Machine-learning estimates, not calculations

a hexagonal NiAs(10-10)/monoclinic As2Se3(010) stack was studied in ML-predicted r2SCAN+rVV10 (remark: this method failed a lab check: work of separation), where its work of separation W_sep equals 0.3 J m⁻².

Within ML-predicted r2SCAN+rVV10, the B-terminated W2B(001) (CuAl2 type)/Ca(001) interface (remark: this method has passed no lab check, and failed one on pairs that react) is found to have a work of separation W_sep of 2.44 J m⁻².

an orthorhombic Si2N2O(100)/palmierite-type Ba3V2O8(0001) stack was studied in ML-predicted r2SCAN+rVV10, where its work of separation W_sep equals 0.79 J m⁻².

Within ML-predicted r2SCAN+rVV10, a fcc Co(100)/γ-Bi2MoO6(110) stack (remark: this method failed a lab check: work of separation) is found to have a work of separation W_sep of 1.17 J m⁻².

Within ML-predicted r2SCAN+rVV10, the TiSi2(010) (C54 structure)/Fe(110) interface (remark: this method has passed no lab check, and failed one on pairs that react) is found to have a work of separation W_sep of 4.05 J m⁻².

a rhombohedral La4Ti3O12(01-12)/trigonal BaSb2O6(11-20) stack was studied in ML-predicted r2SCAN+rVV10, where its work of separation W_sep equals 1.33 J m⁻².

Within ML-predicted r2SCAN+rVV10, an orthorhombic YGe3(010)/rock-salt LiF(100) stack (remark: this method failed a lab check: work of separation) is found to have a work of separation W_sep of 0.79 J m⁻².

a cubic Fe(110)/tetragonal Co2B(110) stack was studied in ML-predicted r2SCAN+rVV10, where its work of separation W_sep equals 4.75 J m⁻².

a monoclinic Pd7Se2(001)/tetragonal ZnF2(100) stack was studied in ML-predicted r2SCAN+rVV10 (remark: this method failed a lab check: work of separation), where its work of separation W_sep equals 0.5 J m⁻².

Within ML-predicted r2SCAN+rVV10, a tetragonal Pd4Se(100)/layered LiNbO2(0001) stack (remark: this method failed a lab check: work of separation) is found to have a work of separation W_sep of 1.48 J m⁻².

Within ML-predicted r2SCAN+rVV10, an antiperovskite Ti3AlN(110)/cubic V3Sb(110) stack is found to have a work of separation W_sep of 5.46 J m⁻².

Within ML-predicted r2SCAN+rVV10, the ZrO2-terminated BaZrO3(001) (cubic perovskite type)/La(111) interface (remark: this method failed a lab check: a work of adhesion's change between two substrates) is found to have a work of separation W_sep of 1.67 J m⁻².

Within ML-predicted r2SCAN+rVV10, a cubic LaH2(111)/orthorhombic NiGe(101) stack is found to have a work of separation W_sep of 2.21 J m⁻².

a hexagonal Ru(10-10)/hexagonal InGaO3(0001) stack was studied in ML-predicted r2SCAN+rVV10 (remark: this method failed a lab check: work of separation), where its work of separation W_sep equals 1.79 J m⁻².

P-6m2 NbN(10-10) on Fd-3m LuRh2(100) was studied in ML-predicted r2SCAN+rVV10, where its work of separation W_sep equals 2.76 J m⁻².

Within ML-predicted r2SCAN+rVV10, a hexagonal Hf3Al3C5(0001)/hexagonal Ru2B3(10-10) stack is found to have a work of separation W_sep of 3.6 J m⁻².